## ZnMg3Te4 (C2, monoclinic)
ML-HSEsol results
low-frequency dielectric constant: 8

## AgHfF6·4H2O (P2_1/c, monoclinic)
ML-r2SCAN+rVV10 and HSE06 results
low-frequency dielectric constant: 6.0

## ZrBr4 (P2/c, monoclinic)
ML-r2SCAN+rVV10 and HSE06 results
low-frequency dielectric constant: 6.3

## BiFeMoO6 (P1, triclinic)
ML-HSE results
low-frequency dielectric constant: 27